# ML estimates for known or invented materials (not calculations)

| compound | theory | remark | result |
|---|---|---|---|
| interface of GaAs0.25Sb0.75 with In0.9375Ga0.0625P0.3125Sb0.6875 grown on InP(001) | ML-HSE06 + SOC | this method failed a lab check | hole barrier from the first layer into the second -0.2 eV |
| 4H-SiC/a-Sn0.9Zr0.1O2 interface | ML-r2SCAN with hybrid band edges | a learned potential made the glass; this method failed a lab check | electron barrier -1.8 eV |